Estimated by a model fitted to DFT

PdAs$_2$(100) [Pa$\bar{3}$]/TiCoSb(100) [F$\bar{4}$3m] junction / surrogate r2SCAN+rVV10 (remark: this method failed a lab check: work of separation) / work of separation: 2.56 J m-2